Surrogate-model predictions

According to estimated r²SCAN+rVV10, rhombohedral CrCl3(0001) on top of rhombohedral CaPtF6(01-12) has a work of separation of 0.2 J/m².
At the estimated r²SCAN+rVV10 level, cubic Co2MnSi(211) on top of hexagonal Nd2O3(0001) (remark: this method failed a lab check: work of separation) shows a work of separation of 1.6 J/m².
At the estimated r²SCAN+rVV10 level, P213 PdGa(100) on Fm-3m PbS(100) (remark: this method failed a lab check: work of separation) shows a work of separation of 0.9 J/m².
At the estimated r²SCAN+rVV10 level, cubic YIr2(110) on top of tetragonal AlInAs2(100) [zincblende (110)] (remark: this method failed a lab check: work of separation) shows a work of separation of 2.6 J/m².
At the estimated r²SCAN+rVV10 level, R-3m Y2C(0001) on I4/mcm CoSn2(101) shows a work of separation of 2.5 J/m².
At the estimated r²SCAN+rVV10 level, F-43m NdPdBi(110) on Pn-3m SiC2N4(100) shows a work of separation of 1.2 J/m².
At the estimated r²SCAN+rVV10 level, Immm Na2PtO2(011) on P2/c ScTaO4(010) shows a work of separation of 1 J/m².
At the estimated r²SCAN+rVV10 level, P63/mmc Hf(0001) on P-3m1 HfS2(0001) (remark: this method failed a lab check: work of separation) shows a work of separation of 1.9 J/m².
At the estimated r²SCAN+rVV10 level, monoclinic HgCdO2(11-1) on top of tetragonal HgCdTe2(100) [zincblende (110)] shows a work of separation of 0.7 J/m².
At the estimated r²SCAN+rVV10 level, Fm-3m TbAs(100) on Fm-3m Al(100) shows a work of separation of 1.3 J/m².
At the estimated r²SCAN+rVV10 level, cubic Ir(111) on top of rhombohedral GaF3(0001) (remark: this method failed a lab check: work of separation) shows a work of separation of 1.5 J/m².
At the estimated r²SCAN+rVV10 level, Ta(110) on NbN(110) (rock salt structure) (remark: this method has passed no lab check, and failed one on pairs that react) shows a work of separation of 4.2 J/m².
At the estimated r²SCAN+rVV10 level, L12 CuAu3(111) on top of monoclinic Ta2O5(100) (remark: this method failed a lab check: work of separation) shows a work of separation of 0.9 J/m².
According to estimated r²SCAN+rVV10, anti-ThCr2Si2-type La2BiO2(101) on top of face-centered cubic Ni(100) has a work of separation of 2.2 J/m².
At the estimated r²SCAN+rVV10 level, cubic TaIr3(100) on top of cubic Laves phase ScNi2(100) shows a work of separation of 4.6 J/m².
According to estimated r²SCAN+rVV10, cubic BP(100) on top of cubic SrTiO3(100) has a work of separation of 2.5 J/m².